Surrogate-model predictions

MnIr (112) (P4/mmm)/YZn (100) (Pm-3m) by estimated r2SCAN+rVV10 => work of separation per unit area 3.82 J m-2
TaN (11-20) (P-62m)/HfRu (100) (Pm-3m) by estimated r2SCAN+rVV10 => work of separation per unit area 4.63 J m-2
P4/nmm LaOF(101) on P-3m1 MgI2(0001) by estimated r2SCAN+rVV10 => work of separation per unit area 0.31 J m-2
C49-type ZrSi2 (001) with a CuAu (101) overlayer by estimated r2SCAN+rVV10 (remark: this method has passed no lab check, and failed one on pairs that react) => interface separation energy 2.59 J m-2
Pm-3m NdZn(110) on P42/mnm TaO2(100) by estimated r2SCAN+rVV10 => work of separation per unit area 1.76 J m-2
BAs (100) (F-43m)/Ag3PS4 (100) (Pmn2_1) by estimated r2SCAN+rVV10 => work of separation per unit area 1.42 J m-2
LiPb (10-11) (R-3m)/Ir (111) (Fm-3m) by estimated r2SCAN+rVV10 => work of separation per unit area 2.82 J m-2
MnIr (110) (P4/mmm)/RbLuS2 (0001) (R-3m) by estimated r2SCAN+rVV10 (remark: this method failed a lab check: work of separation) => work of separation per unit area 0.4 J m-2
LaZn5 (10-10) (P6/mmm)/BaTiO3 (100) (P4mm) by estimated r2SCAN+rVV10 (remark: this method failed a lab check: work of separation) => work of separation per unit area 2.36 J m-2
P6/mmm SrPd5(0001) on Fm-3m Pb(111) by estimated r2SCAN+rVV10 => work of separation per unit area 2.7 J m-2
R-3m NiCl2(0001) on Pm-3m CsBr(110) by estimated r2SCAN+rVV10 => work of separation per unit area 0.22 J m-2
Pm-3m ScAl3(111) on P42/mnm TaO2(101) by estimated r2SCAN+rVV10 => work of separation per unit area 2.38 J m-2
NbAs (001) (I4_1md)/PbS (100) (Fm-3m) by estimated r2SCAN+rVV10 (remark: this method failed a lab check: work of separation) => work of separation per unit area 2.93 J m-2
W (100) (Pm-3n)/BaNbO3 (100) (Pm-3m) by estimated r2SCAN+rVV10 => work of separation per unit area 2.93 J m-2
Sr (10-10) (P6_3/mmc)/RuO2 (100) (P4_2/mnm) by estimated r2SCAN+rVV10 => work of separation per unit area 3.47 J m-2
Mg (10-11) (P6_3/mmc)/NiO (100) (Fm-3m) by estimated r2SCAN+rVV10 (remark: this method failed a lab check: work of separation) => work of separation per unit area 0.89 J m-2